| crystal | symmetry | functional | atomization energy per atom [eV/atom] |
|---|---|---|---|
| Tl₃La₂PuTe₆ | No. 12 | ML-r2SCAN+rVV10 | 4.07 |
| LaPb₃IClF₁₃ | No. 2 | ML-r2SCAN+rVV10 | 4.11 |
| Rb3LaCd2Pb2 | Pm | ML-r²SCAN | 2.05 |
| Sc₅InPd₄ | No. 123 | ML-r²SCAN | 4.73 |
| MgUAl2O7 | Pbcm | ML-r²SCAN | 6.36 |
| NaNiB | No. 14 | ML-r²SCAN | 3.97 |
| LaCrSO₆ | No. 163 | ML-r²SCAN | 5.47 |
| Tc₃FeGa₄ | No. 123 | ML-r²SCAN | 4.42 |
| Rb₂CdTh₃S₈ | No. 160 | ML-r2SCAN+rVV10 | 5.20 |
| HfZrAlVGa2 | P-3m1 | ML-r²SCAN | 4.87 |
| NaTl₂IrO₆ | No. 146 | ML-r²SCAN | 3.87 |
| Ti₃FeSi₃ | No. 12 | ML-r²SCAN | 5.40 |
| Mn₁₀F₁₀CoI | No. 63 | ML-r2SCAN+rVV10 | 4.22 |
| AuTi₂Nb | No. 123 | ML-r²SCAN | 5.05 |
| Na₇Zr₄InRh₄Se₁₆ | No. 164 | ML-r²SCAN | 4.18 |
| Ti₆Re₂Si₆Tc₄C₃ | No. 25 | ML-r²SCAN | 6.43 |
| LaOs₂Na₂ | No. 70 | ML-r2SCAN+rVV10 | 4.58 |
| KMgRuH₆ | No. 156 | ML-r²SCAN | 2.76 |
| Ca3SrMo2O9 | P-3m1 | ML-r²SCAN | 5.77 |
| Rh₂SnP | No. 59 | ML-r²SCAN | 4.99 |
| Y₃Hf₈CuB₃C₄ | No. 160 | ML-r²SCAN | 6.80 |
| Mg₆Ga₅Al | No. 71 | ML-r²SCAN | 2.42 |
| Ba₃MgNi₈ | No. 143 | ML-r²SCAN | 3.72 |
| Mg₄Pt₂NiGe | No. 115 | ML-r²SCAN | 3.85 |
| LaYH₂I₄ | No. 187 | ML-r2SCAN+rVV10 | 3.84 |
| Cu₂Zn₃O₄ | No. 7 | ML-r²SCAN | 3.78 |
| Na₃Li₂Co₃C₃ | No. 189 | ML-r²SCAN | 3.80 |
| Ti₃MoRh₂ | No. 123 | ML-r²SCAN | 5.76 |
| Nb₂SbIn | No. 129 | ML-r²SCAN | 4.60 |
| La₁₅Y₇Zn₂In₁₃ | No. 191 | ML-r²SCAN | 3.82 |
| BiRh₅V | No. 123 | ML-r²SCAN | 5.08 |
| Sc₃MnIr₂ | No. 123 | ML-r²SCAN | 5.72 |